Learned estimates of DFT results for known or invented materials:

Compound	Space group	Case	Theory	Result
(111) monoclinic YSbO4 surface	P2/c, no. 13	-	ML-r2SCAN meta-GGA	ionization potential 7.1 eV
Li2PtIn	F-43m	(110) surface	ML-r2SCAN+rVV10	surface energy 1.1 J/m²
(211) tetragonal Er3Ga2 surface	I4/mcm, no. 140	-	ML-r2SCAN meta-GGA	work function 3.5 eV
tetragonal hafnium oxide	P42/mnm, no. 136	neutral missing Hf atom (VHf), Hf-rich	ML-r2SCAN meta-GGA	formation energy 16.5 eV